Estimated by a model fitted to DFT

orthorhombic nickel monosilicide (001)/tetragonal VNi₃(112) interface by ML-r2SCAN+rVV10 → work of separation (WoS) 4.2 J m⁻²
monoclinic niobium triselenide (001)/β-PbF₂(111) interface by ML-r2SCAN+rVV10 (remark: this method failed a lab check: work of separation) → work of separation (WoS) 0.3 J m⁻²
bcc tungsten(100)/half-Heusler lithium zinc nitride (100) interface by ML-r2SCAN+rVV10 (remark: this method failed a lab check: work of separation) → work of separation (WoS) 3 J m⁻²
monoclinic scandium disilicate (110)/tetragonal rubidium tetrafluoroaluminate (100) interface by ML-r2SCAN+rVV10 → work of separation (WoS) 0.8 J m⁻²
tetragonal ditungsten boride (001)/cubic cesium chloride (100) interface by ML-r2SCAN+rVV10 (remark: this method failed a lab check: work of separation) → work of separation (WoS) 0.9 J m⁻²
hexagonal Pt₂Ge(101̄1)/hexagonal vanadium aluminum carbide (0001) interface by ML-r2SCAN+rVV10 → work of separation (WoS) 4.7 J m⁻²
tetragonal Ta₄N₅(001)/rock-salt potassium iodide (110) interface by ML-r2SCAN+rVV10 (remark: this method failed a lab check: work of separation) → work of separation (WoS) 0.5 J m⁻²
rhombohedral RbLuO₂(0001)/cubic carbon(111) interface by ML-r2SCAN+rVV10 → work of separation (WoS) 0.5 J m⁻²
titanium disilicide (010) (Cmcm)/cubic LuRh₂(111) interface by ML-r2SCAN+rVV10 → work of separation (WoS) 4.9 J m⁻²
tantalum nitride (101̄0) (P6̄2m)/cubic FeNi₃(100) interface by ML-r2SCAN+rVV10 → work of separation (WoS) 4.5 J m⁻²
cubic NiMnSb(111)/enargite Cu₃AsS₄(010) interface by ML-r2SCAN+rVV10 (remark: this method failed a lab check: work of separation) → work of separation (WoS) 2.6 J m⁻²
Y(0001) on VB(111) (CrB structure) by ML-r2SCAN+rVV10 (remark: this method has passed no lab check, and failed one on pairs that react) → interfacial cleavage energy 3.5 J m⁻²